Estimates, from a fitted model

ML-estimated bulk modulus [GPa]:
Cs2Ca(CO3)2: 41.3
SbAsSe4: 22.8
Cs2CuF4 (cesium copper fluoride): 27.1
NdLi intermetallic: 25.2
SrCaS2 (strontium calcium sulfide): 58
Rb3In5Ag2Te10 (rubidium indium silver telluride): 19.1
LiFeTe2O6: 52
SrMgSi2O6: 104